# ML estimates for possibly hypothetical materials

* ZrSiSe/1L-ZrS₂: ML-r2SCAN+rVV10 unrelaxed work of separation W_sep 0.26 J/m2
* VN(100)/1L-MoS₂: ML-r2SCAN+rVV10 unrelaxed work of separation W_sep 0.68 J/m2